1L-MoSe$_2$ in contact with Pb(100); ML-r2SCAN+rVV10; unrelaxed interfacial cleavage energy: 0.38 J m-2
1L-Bi$_2$Se$_3$ in contact with TiC(100); ML-r2SCAN+rVV10; unrelaxed interfacial cleavage energy: 0.43 J m-2
1L-WSe$_2$ in contact with ZrSiS; ML-r2SCAN+rVV10; unrelaxed interfacial cleavage energy: 0.31 J m-2
1L-h-BN in contact with ZrTe$_2$; ML-r2SCAN+rVV10; unrelaxed interfacial cleavage energy: 0.25 J m-2
monolayer GaTe on Pd(111); ML-r2SCAN+rVV10; unrelaxed interfacial cleavage energy: 1.44 J m-2
1L-WSe$_2$ in contact with Sb(0001); ML-r2SCAN+rVV10; unrelaxed interfacial cleavage energy: 0.26 J m-2
1L-PtTe$_2$ in contact with Td-WTe$_2$; ML-r2SCAN+rVV10; unrelaxed interfacial cleavage energy: 0.27 J m-2
1L-WSe$_2$ in contact with W(110); ML-r2SCAN+rVV10; unrelaxed interfacial cleavage energy: 1.26 J m-2